| crystal | space group | case | method | remark | result |
|---|---|---|---|---|---|
| non-crystalline S-Ag-Se (32 at.% Ag and 27 at.% Se, balance S) | - | - | ML-r2SCAN | a learned potential made the glass | static relative permittivity 19 |
| Cu2CdGeS4 | I-42m | Cd on Ge's site, in the growth that favours it most | ML-r2SCAN+rVV10 with HSE06 band edges | further charges may be stable | defect formation enthalpy with the Fermi energy at midgap 1.9 eV |
| KLuSi4Te10 | #82 | - | ML-r2SCAN | - | predicted bandgap energy 1.9 eV |
| cubic LiBr(110)/rhombohedral Ga2O3(01-12) heterojunction | - | - | ML-r2SCAN+rVV10 with HSE06 band edges | - | valence band offset E_v(film) − E_v(substrate) 1.1 eV |
| CaCu2P2Ir(001) slab | #53 | - | ML-r2SCAN | - | vacuum work function 3.0 eV |
| marcasite-type NiSb2(110)/AlGaP2(112) (P-4m2) [zincblende (110)] Schottky contact | - | - | ML-r2SCAN+rVV10 with HSE06 band edges | this method failed a lab check | barrier height Φ_Bn 1.1 eV |
| cubic Sc3InN(100)/cubic BaZrO3(100) Schottky contact | - | - | ML-r2SCAN+rVV10 with HSE06 band edges | this method failed a lab check | barrier height Φ_Bn 0.5 eV |
| Cs2BrF5(010) slab | #11 | - | ML-r2SCAN | - | ionization potential 6.4 eV |